Surrogate-model predictions

With surrogate r2SCAN meta-GGA, we obtain for diffusion of interstitial Si in zinc-blende aluminium arsenide [#216] (charge state +4) a migration barrier of 2.02 eV. With surrogate r2SCAN meta-GGA, we obtain for diffusion of interstitial vanadium in 3C-carborundum [#216] (charge state +2) a migration barrier of 2.82 eV. With ML-estimated r2SCAN meta-GGA, we obtain for N migration by the vacancy mechanism in In2O3 [Ia-3] (bixbyite, on O's site, paired with a vacancy of O, charge -1) a migration barrier of 2.6 eV. With ML-predicted HSE06 hybrid DFT, we obtain for S_Si-Li_i in diamond cubic elemental silicon [#227] a pair binding energy (Fermi energy at mid-gap, positive means attraction) of 0.35 eV. Calculations on Sn_Zn-Fe_i in wurtzite zinc monoxide with ML-HSE06 hybrid DFT yield a pair binding energy (Sn_Zn^+1 + Fe_i^+1 ⇌ (Sn_Zn-Fe_i)^+2, positive means attraction) of -0.08 eV. With surrogate HSE06 hybrid DFT, we obtain for Fe_Hf-Sn_Hf in monoclinic hafnium dioxide [#14] a pair binding energy (Fe_Hf^-1 + Sn_Hf^0 ⇌ (Fe_Hf-Sn_Hf)^-1, positive means attraction) of 0.01 eV. Calculations on Fe_Al-In_Al in alpha-aluminium oxide [#167] with ML-HSE06 hybrid DFT yield a pair binding energy (Fe_Al^0 + In_Al^0 ⇌ (Fe_Al-In_Al)^0, positive means attraction) of 0.07 eV. With estimated HSE06 hybrid DFT, we obtain for Ba_Zr-N_O in monoclinic zirconium oxide [#14] (remark: shallow levels aren't counted) a charge-state transition level (−3/−1) referenced to the VBM of 2.87 eV. Calculations on Cu_i-H_i in zinc-blende SiGe (an ordered alloy) with ML-predicted HSE06 hybrid DFT yield a pair binding energy (neutral defects, positive means attraction) of 1.78 eV. Calculations on In on Ga's site next to La on Ga's site in wurtzite GaN [P63mc] with ML-HSE06 hybrid DFT (remark: shallow levels aren't counted) yield a charge-state transition level (0/+1) referenced to the VBM of 0.21 eV. Calculations on As_N-Sc_Al in 2H-aluminium nitride with surrogate HSE06 hybrid DFT yield a pair binding energy (neutral defects, positive means attraction) of -0.05 eV. Calculations on B_C-Zn_C in diamond (carbon) with surrogate HSE06 hybrid DFT (remark: shallow levels aren't counted) yield a charge-state transition level (−1/0) referenced to the VBM of 1.6 eV. Calculations on diffusion of interstitial Mo in zinc-blende boron monoarsenide [#216] (charge state +2) with ML-r2SCAN meta-GGA yield a migration barrier of 2.34 eV. Calculations on Y on Si's site next to a vacancy of Si in β-Si3N4 [P63/m] with estimated HSE06 hybrid DFT (remark: shallow levels aren't counted) yield a charge-state transition level (−3/−2) under the CBM of 3.23 eV. Calculations on Cl_O-Va_Sn in rutile tin(IV) oxide with surrogate HSE06 hybrid DFT yield a pair binding energy (Cl_O^+1 + Va_Sn^-2 ⇌ (Cl_O-Va_Sn)^-1, positive means attraction) of 3.36 eV. Calculations on C_As-Fe_i in CuAu-I ordered InGaAs2 (an ordered alloy) with ML-HSE06 hybrid DFT yield a pair binding energy (C_As^-1 + Fe_i^+1 ⇌ (C_As-Fe_i)^0, positive means attraction) of 0.57 eV. With ML-predicted HSE06 hybrid DFT, we obtain for Re_W-Ni_i in 2H-tungsten(IV) selenide (remark: shallow levels aren't counted) a charge-state transition level (+1/+2) referenced to the VBM of 0.3 eV. With ML-predicted HSE06 hybrid DFT, we obtain for K on Si's site next to interstitial K in α-quartz SiO2 [P3221] (remark: shallow levels aren't counted) a charge-state transition level (−2/−1) referenced to the VBM of 3.67 eV. With estimated HSE06 hybrid DFT, we obtain for K_Ga-Li_Zn in indium gallium zinc oxide [#10] (an ordered alloy) (remark: shallow levels aren't counted) a charge-state transition level (−3/−2) referenced to the VBM of 1.91 eV. Calculations on Cd migration by the interstitial mechanism in Cu2O [Pn-3m] (cuprite, charge 0) with surrogate r2SCAN meta-GGA yield a migration barrier of 0.37 eV. With ML-estimated HSE06 hybrid DFT, we obtain for Nb_Sc-K_i in C-type scandium(III) oxide a pair binding energy (Nb_Sc^+2 + K_i^+1 ⇌ (Nb_Sc-K_i)^+3, positive means attraction) of -0.27 eV. With ML-estimated HSE06 hybrid DFT, we obtain for Ta_Ga-Va_O in beta-gallia [#12] a pair binding energy (Ta_Ga^+2 + Va_O^+2 ⇌ (Ta_Ga-Va_O)^+4, positive means attraction) of -1.37 eV. With ML-estimated r2SCAN meta-GGA, we obtain for diffusion of interstitial Co in orthorhombic yttrium(III) fluoride [#62] (charge state +3) a migration barrier of 2 eV. With ML-HSE06 hybrid DFT, we obtain for Mn_Hf-Va_Zr in hafnium zirconate [#7] (an ordered alloy) a pair binding energy (Fermi energy at the conduction band edge, positive means attraction) of -1.45 eV.